Values estimated by a neural network for real and hypothetical materials.

Formula & Symmetry & Method & Debye temperature from the mean phonon frequency [K] \\
\hline
CaMg$_7$O$_8$ & P4/mmm & ML-r2SCAN+U & 714 \\